Formula & Space group & Functional & Energy of formation [eV/atom] \\
\hline
TiGe6PbSe8S2 & R-3m & ML-r2SCAN+rVV10 & -0.42 \\
Y$_{2}$MnNi$_{2}$Ge$_{5}$ & Ibam & ML-DFT-r2SCAN & -0.59 \\
RuIr$_{2}$F$_{7}$ & C2/m & ML-r2SCAN+rVV10 & -1.35 \\
NaClF$_{6}$·H$_{2}$N & Pnna & ML-DFT-r2SCAN & -1.31 \\
Y4Sc4SiSn & R3m & ML-DFT-r2SCAN & -0.35 \\
Al$_{3}$Ag$_{4}$BS$_{4}$O$_{20}$ & P2$_{1}$/c & ML-DFT-r2SCAN & -1.78 \\
ScSbO$_{4}$ & I4$_{1}$md & ML-r2SCAN+rVV10 & -2.59 \\
NiInBr$_{6}$ & P$\bar{3}$1m & ML-r2SCAN+U+rVV10 & -0.61 \\